Estimates for ideal, clean interfaces

## Cu3Sn(021) (Pmmn)/CoPt(001) (P4/mmm) interface
ML-predicted r2SCAN+rVV10 results
work of separation: 3.49 J m-2

## LaSb(100) (Fm-3m)/MgS(100) (Fm-3m) interface
ML-predicted r2SCAN+rVV10 results
remark: this method failed a lab check: work of separation
work of separation: 0.43 J m-2

## HfRu(110) (Pm-3m)/Cu2HgGeS4(001) (I-42m) interface
ML-predicted r2SCAN+rVV10 results
remark: this method failed a lab check: work of separation
work of separation: 2.59 J m-2

## TlInTe2(110) (I4/mcm)/CuInSe2(110) (I-42d) interface
ML-predicted r2SCAN+rVV10 results
work of separation: 0.77 J m-2

## P-6m2 LiPd(10-10) on Cmcm Zr3AlN(001)
ML-predicted r2SCAN+rVV10 results
work of separation: 3.38 J m-2

## film of Rh(111) on SiC(110) (zinc blende type)
ML-predicted r2SCAN+rVV10 results
remark: this method failed its lab check
work of separation: 4.02 J m-2

## LaSn3(110) (Pm-3m)/RhTe(10-10) (P63/mmc) interface
ML-predicted r2SCAN+rVV10 results
work of separation: 1.4 J m-2

## Pb(001) on SiC(11−20) (4H structure)
ML-predicted r2SCAN+rVV10 results
remark: this method failed its lab check
work of separation: 1.31 J m-2

## Mo3Te4(01-12) (R-3)/Ca2Ta2O7(110) (Fd-3m) interface
ML-predicted r2SCAN+rVV10 results
remark: this method failed a lab check: work of separation
work of separation: 0.56 J m-2

## YN(100) (Fm-3m)/BaO(100) (Fm-3m) interface
ML-predicted r2SCAN+rVV10 results
work of separation: 0.58 J m-2

## Fm-3m AgBr(100) on I4/mmm Ca4As2O(001)
ML-predicted r2SCAN+rVV10 results
work of separation: 1.04 J m-2

## Hf2Si(001) (I4/mcm)/GaN(110) (F-43m) interface
ML-predicted r2SCAN+rVV10 results
remark: this method failed a lab check: work of separation
work of separation: 3.49 J m-2

## Co2MnSn(100) (Fm-3m)/ZrSi2(010) (Cmcm) interface
ML-predicted r2SCAN+rVV10 results
work of separation: 4.4 J m-2

## BaPd(111) (Cmcm)/Ti2AlN(0001) (P63/mmc) interface
ML-predicted r2SCAN+rVV10 results
work of separation: 2.54 J m-2

## Cmcm TiSi2(010) on Pnma NiGe(011)
ML-predicted r2SCAN+rVV10 results
work of separation: 2.85 J m-2

## I4/mmm In(101) on Pm-3m HoMg(100)
ML-predicted r2SCAN+rVV10 results
work of separation: 2.23 J m-2

## Ti5Si3(10-11) (P63/mcm)/CoPt(100) (P4/mmm) interface
ML-predicted r2SCAN+rVV10 results
work of separation: 4.97 J m-2

## Au(100) (Fm-3m)/PtTe(0001) (R-3m) interface
ML-predicted r2SCAN+rVV10 results
work of separation: 1.22 J m-2

## Pm-3m LaB6(111) on Fm-3m Ni(100)
ML-predicted r2SCAN+rVV10 results
work of separation: 3.01 J m-2

## P63/mmc V2AlC(0001) on P42/mnm SnO2(101)
ML-predicted r2SCAN+rVV10 results
remark: this method failed a lab check: work of separation
work of separation: 4.75 J m-2

## HoRh(110) (Pm-3m)/LaInO3(001) (Pnma) interface
ML-predicted r2SCAN+rVV10 results
remark: this method failed a lab check: work of separation
work of separation: 2.61 J m-2

## MoGe2(001) (Pnma)/Sr(10-10) (P63/mmc) interface
ML-predicted r2SCAN+rVV10 results
work of separation: 2.3 J m-2

## VB(111) (Cmcm)/In(110) (I4/mmm) interface
ML-predicted r2SCAN+rVV10 results
work of separation: 2.09 J m-2

## P4/nmm TaMoN(001) on Pm-3m TlBr(110)
ML-predicted r2SCAN+rVV10 results
remark: this method failed a lab check: work of separation
work of separation: 0.82 J m-2